Estimated by a model fitted to DFT

- cubic RuAl(111) with an α-Th(110) overlayer: estimated r²SCAN+rVV10 work of separation 5 J/m²
- Cmcm NbB(001) on I-4 BPO4(100): estimated r²SCAN+rVV10 (remark: this method failed a lab check: work of separation) work of separation 1 J/m²
- hexagonal LaSeF(10-10) with a rock-salt MgO(100) overlayer: estimated r²SCAN+rVV10 work of separation 0.5 J/m²
- hexagonal NiAs(10-11) with a cubic TmAu(110) overlayer: estimated r²SCAN+rVV10 work of separation 2.8 J/m²
- tetragonal CdSiAs2(110) with a rhombohedral Ti5Al2C3(0001) overlayer: estimated r²SCAN+rVV10 (remark: this method failed a lab check: work of separation) work of separation 3 J/m²
- Pm-3m HfRu(100) on C2/m Sc2Si2O7(010): estimated r²SCAN+rVV10 (remark: this method failed a lab check: work of separation) work of separation 1.8 J/m²
- Pm-3m LaMg(100) on P6/mmm LaZn5(10-10): estimated r²SCAN+rVV10 work of separation 2.3 J/m²
- Pm-3n V3Ge(100) on R-3m Bi(01-12): estimated r²SCAN+rVV10 work of separation 2.1 J/m²